Machine-learning estimates, not calculations

- monoclinic ZrO2 (#14), substitutional potassium on the zirconium site neighboring substitutional silicon on the zirconium site: ML-estimated HSE06 hybrid DFT (remark: shallow levels aren't counted) (+/−) level relative to the valence band maximum 1.08 eV
- GaAs, substitutional nitrogen on the arsenic site neighboring interstitial nickel: surrogate HSE06 hybrid DFT (remark: shallow levels aren't counted) (+/0) level relative to the valence band maximum 0.09 eV
- hexagonal La2O3 (#164), substitutional carbon on the oxygen site neighboring substitutional tungsten on the lanthanum site: ML-estimated HSE06 hybrid DFT (remark: shallow levels aren't counted) (+/0) level relative to the valence band maximum 3.49 eV
- GaN, substitutional iron on the gallium site neighboring substitutional sodium on the gallium site: estimated HSE06 hybrid DFT (remark: shallow levels aren't counted) (−/2−) level relative to the valence band maximum 1.32 eV